Neural-network predictions

RaAl(BO3)F2 in P-62c was studied in ML-r²SCAN, where its maximum TSM electromechanical coupling k² equals 0.4 %.

Within ML-r²SCAN+U+rVV10 and r²SCAN+U, FeO2 in P63mc is found to have a maximum TSM electromechanical coupling k² of 0.6 %.

Within ML-r²SCAN, NaH2AsO4 in Pna21 is found to have a maximum TSM electromechanical coupling k² of 4.3 %.

Ag3TaTe2S2 in Cmm2 was studied in ML-r²SCAN+rVV10 and r²SCAN, where its maximum TSM electromechanical coupling k² equals 1.7 %.

NaZnP in P63mc was studied in ML-r²SCAN+rVV10 and r²SCAN, where its maximum TSM electromechanical coupling k² equals 3.6 %.

Pd10Se5S3O2 in P212121 was studied in ML-r²SCAN+rVV10 and r²SCAN, where its maximum TSM electromechanical coupling k² equals 0.4 %.

Ca2Si2As3P in C2 was studied in ML-r²SCAN, where its maximum TSM electromechanical coupling k² equals 26.6 %.

Sc2Se3S3 in Pm was studied in ML-r²SCAN+rVV10 and r²SCAN, where its maximum TSM electromechanical coupling k² equals 0.5 %.